## BaY6Ge3B6O24F2 (P3m1)
ML-DFT-r2SCAN results
hole DOS mass m_dh: 16.8 m₀